Rough figures, taken from calculations and perturbed at random

beta-SiC, Al_Si-C_Si complex / approximate HSE06 / binding energy (positive if they attract) (Fermi level at the conduction band's bottom): 0.31 eV
Nb, vacancy-assisted Ge on Nb sites (with V_Nb), bcc / approximate r2SCAN / migration barrier (in all three dimensions): 0.86 eV
hafnon, HfSiO4, F substituting for O and La on the Hf sublattice side by side / approximate HSE06 (remark: the host may rearrange around F_O–La_Hf(-2); the host may rearrange around F_O(-1)) / equilibrium binding energy at the conduction band's bottom: -0.18 eV
molybdenite (MoS2) (P63/mmc), extra, interstitial H atom beside a F_S substitution / approximate HSE06 / binding energy with the Fermi level at the valence band's top: -0.27 eV
low quartz (SiO2), C on O's site next to Hf on Si's site / approximate HSE06 (remark: C_O–Hf_Si(-1) has rearranged away from the named sites) / ε(0/-1) referenced to the valence band edge: 4.1 eV
germanium, nearest-neighbour pair of B on the Ge sublattice and a single S atom replacing Ge / approximate HSE06 / binding energy with the Fermi level at mid-gap: 0.34 eV
HfO2 (Pca21), Si_Hf-Ta_Hf pair / approximate HSE06 (remark: some electrons of Si_Hf–Ta_Hf(-7) may be the host's own; Si_Hf–Ta_Hf(-7) may not be converged; some electrons of Ta_Hf(-5) may be the host's own; Ta_Hf(-5) may not be converged) / stabilization energy of the pair in Si_Hf(-2) + Ta_Hf(-5) → Si_Hf–Ta_Hf(-7): -0.9 eV
rhombohedral LaAlO3, Ca_La substitution paired with a N_O substitution / approximate HSE06 (remark: the host may rearrange around Ca_La–N_O(+1)) / ε(+2/+1) above the valence band maximum: 1.81 eV
Hf0.5Zr0.5O2 in hafnia's polar orthorhombic form, with Hf and Zr in alternate (001) planes, Sr_Hf-Ta_Hf pair / approximate HSE06 / -1/-2 level, VBM-referenced: 4.89 eV
wurtzite AlN, calcium substituting for aluminum / approximate HSE06 / ε(0/-1) − E_V: 1.39 eV
silicon, 1NN complex of Zn on the Si sublattice with the P-on-Si substitution / approximate HSE06 / binding energy of the 0 complex: 1.25 eV
zinc-blende BN, O on N's site next to a vacancy of B / approximate HSE06 / thermodynamic charge transition level (0/-1) from the valence band: 1.8 eV
alpha-Al2O3, La_Al substitution beside carbon replacing an oxygen atom / approximate HSE06 (remark: C_O–La_Al(-2) has rearranged away from the named sites) / position of the -1/-2 level above the VBM: 5 eV
monoclinic ZrO2, nearest-neighbor pair of yttrium replacing a zirconium atom and chlorine on the oxygen site / approximate HSE06 (remark: the host may rearrange around Cl_O–Y_Zr(+2)) / thermodynamic +2/0 level above the valence band: 0.88 eV
wurtzite GaN, Fe on Ga's site next to Zn on Ga's site / approximate HSE06 / equilibrium binding energy at the conduction band's bottom: -0.43 eV
fluorite CaF2, O on F's site next to Y on Ca's site / approximate HSE06 / association energy for O_F(-1) + Y_Ca(+1) → O_F–Y_Ca(0): 1.2 eV